Estimates, from a fitted model

For each compound: ML-estimated mean atomic volume [Å³ per atom]; ML-estimated total thermal conductivity [W m⁻¹ K⁻¹]
LuO2, 12.09, 6.8
Cs2NaCl3, 32.8, 0.63
CoH18GaSeN7Cl2, 10.19, 1.64
BaBiLiS3 (P2_1/c), 25.1, 0.62
Bi0.7Dy0.3OF, 14.36, 1.00
GaBi2Te2F3O7 (P2_1/m), 14.59, 0.93
AsH8CNO4, 8.95, 1.24
Rb2Sb3H3Se3F32, 15.22, 0.74
CsFe3Te2O6F6 (P6_3mc), 15.32, 1.67
Ti10CrSb5, 18.20, 2.90
ErSn3B2, 18.32, 20.8
Mg4Cu5Te3O18, 10.90, 4.28
CsSbZnSe3, 31.4, 0.56
Ba4SN4O, 22.4, 1.33
Ba1.51Eu0.001ClI0.489 (Pnma), 35.9, 8.3
H2TlAs4I19, 38.9, 0.496